{"formula": "monolayer α-In2Se3 (octahedral In down) on NiSi2(110)", "xc": "ML-r²SCAN+rVV10 with HSE06 band edges", "remark": "this method failed a lab check", "Ec − EF at the interface [eV]": -0.37}
{"formula": "monolayer GaS on Tl(10-10)", "xc": "ML-r²SCAN+rVV10", "unrelaxed separation energy per unit area [J m⁻²]": 0.29}
{"formula": "calcium(111) deposited on osmium dioxide (110)", "xc": "ML-r²SCAN+rVV10", "remark": "this method failed a lab check", "work of separation (WoS) [J m⁻²]": 3.92}
{"formula": "trigonal Ca1 O3 Sr2(0001) surface", "sg": "P-3m1, No. 164", "case": "from the bulk band edges", "xc": "ML-r²SCAN", "ionization energy [eV]": 3.42}
{"formula": "cubic Sc4 Sr1 Te7", "sg": "Fd-3m, No. 227", "xc": "ML-r²SCAN+rVV10", "G-modulus [GPa]": 14.9}
{"formula": "monoclinic Ba2 P2 Te1(010) surface", "sg": "P21/c, No. 14", "case": "from the bulk band edges", "xc": "ML-r²SCAN+rVV10", "ionization energy [eV]": 3.45}
{"formula": "tetragonal Ag2 Ga1 In1 S4", "sg": "I-42m, No. 121", "case": "point defect V_In", "xc": "ML-HSE06", "remark": "further charges may be stable", "(0/-) CTL above the VBM [eV]": 0.66}
{"formula": "orthorhombic Ca4 N1 O1 P1", "sg": "Cmcm, No. 63", "xc": "ML-r²SCAN", "effective mass of electrons [mₑ]": 0.39}
{"formula": "tetragonal zirconia(100) with a cubic rhodium silicide (100) overlayer", "xc": "ML-r²SCAN+rVV10 with HSE06 band edges", "remark": "this method failed a lab check", "Ec − EF at the interface [eV]": 1.78}
{"formula": "triclinic Al3 Ga1 O6", "sg": "P-1, No. 2", "case": "O vacancy (V_O) diffusion, ion charge: -2, path: the easiest", "xc": "ML-r²SCAN on a learned potential's paths", "diffusion energy barrier [eV]": 1.47}
{"formula": "vanadium diselenide contact to 1L α-In2Se3 (tetrahedral indium down)", "xc": "ML-r²SCAN+rVV10 with HSE06 band edges", "remark": "this method failed a lab check", "Ec − EF at the interface [eV]": 1.12}
{"formula": "trigonal Ag2 Al2 In1 Mg1", "sg": "P-3m1, No. 164", "xc": "ML-r²SCAN", "plasma energy ħω_p [eV]": 7.31}
{"formula": "two-layer InOI", "xc": "ML-r²SCAN+rVV10", "remark": "this method failed a lab check", "interlayer separation energy [J m⁻²]": 0.227}
{"formula": "orthorhombic Ba1 Hf1 Te3", "sg": "Pnma, No. 62", "xc": "ML-r²SCAN", "low-frequency dielectric constant": 34.3}
{"formula": "monoclinic As2 Na1 Si5", "sg": "C2/m, No. 12", "xc": "ML-r²SCAN", "ΔEf [eV/atom]": -0.15}
{"formula": "monoclinic Ag5 Au1 Te4(20-1) surface", "sg": "C2/m, No. 12", "xc": "ML-r²SCAN+rVV10", "vacuum work function [eV]": 5.07}
{"formula": "C11H8Cl2AgN2O", "sg": "P-1", "xc": "ML-r²SCAN+rVV10", "hole effective mass mh* [mₑ]": 6.2}
{"formula": "TbRhSi3", "sg": "I4mm", "xc": "ML-r²SCAN", "remark": "4f levels left out", "estimated VBM–CBM gap [eV]": 0.00}
{"formula": "monoclinic Ag4 Cl10 Li1 Rb1 Sn1", "sg": "C2, No. 5", "xc": "ML-HSE06", "estimated VBM–CBM gap [eV]": 2.26}
{"formula": "orthorhombic Br1 Cs1 F4", "sg": "Immm, No. 71", "xc": "ML-r²SCAN", "G-modulus [GPa]": 7.1}
{"formula": "orthorhombic Al3 Ba1 Pt2", "sg": "Cmcm, No. 63", "xc": "ML-r²SCAN", "ΔEf [eV/atom]": -0.98}
{"formula": "orthorhombic Al2 O6 Te1", "sg": "Pnnm, No. 58", "xc": "ML-r²SCAN", "effective mass of electrons [mₑ]": 0.51}
{"formula": "monoclinic Ga3 Lu1 N9 P3", "sg": "Cm, No. 8", "xc": "ML-r²SCAN, quasi-harmonic to first order", "mean linear thermal expansion coefficient at room temperature from r2SCAN [ppm/K]": 3.2}
{"formula": "TiGa3 in contact with InGaP2(001)", "xc": "ML-r²SCAN with HSE06 band edges", "remark": "this method failed a lab check", "Ec − EF at the interface [eV]": 0.76}
{"formula": "hexagonal C12 K1 Si6 Ta3(0001) surface", "sg": "P-62m, No. 189", "xc": "an ML model of the study of adsorption in HSE06 (starting from r²SCAN's structures)", "HSE06-calculated oxygen adsorption energy ΔE_O [eV]": 1.36}
{"formula": "amorphous Al61Zr39 oxynitride with 27% N", "xc": "ML-r²SCAN", "remark": "a learned potential made the glass", "static k value": 15.9}
{"formula": "Hg0.125Cd0.875S0.25Se0.75/Cd0.6875Mg0.3125Se0.9375Te0.0625 interface (substrate: ZnTe(001))", "xc": "ML-HSE06+SOC", "remark": "this method failed a lab check", "band offset CBM(Cd0.6875Mg0.3125Se0.9375Te0.0625) − CBM(Hg0.125Cd0.875S0.25Se0.75) [eV]": 0.51}
{"formula": "InxGa1−xSb (x = 0.4375)/In0.125Ga0.875As0.125Sb0.875 interface (substrate: InP(001))", "xc": "ML-HSE06+SOC", "remark": "this method failed a lab check", "band offset CBM(In0.125Ga0.875As0.125Sb0.875) − CBM(In0.4375Ga0.5625Sb) [eV]": 0.06}
{"formula": "trigonal Li3 Mn5 O17 Ti3", "sg": "P3m1, No. 156", "xc": "ML-HSE06, on the structure from r²SCAN+U", "optical dielectric constant": 5.50}
{"formula": "amorphous Si14As20Se66", "xc": "ML-r²SCAN+D3", "remark": "a learned potential made the glass", "per-atom formation energy [eV/atom]": -0.17}
{"formula": "CuAu(101) deposited on cobalt disilicide (110)", "xc": "ML-r²SCAN+rVV10", "remark": "this method failed a lab check", "work of separation (WoS) [J m⁻²]": 2.86}
{"formula": "tetragonal Bi7 Cu4 Ir4 O24 Y1", "sg": "P4/mmm, No. 123", "xc": "ML-r²SCAN+U", "incompressibility [GPa]": 151}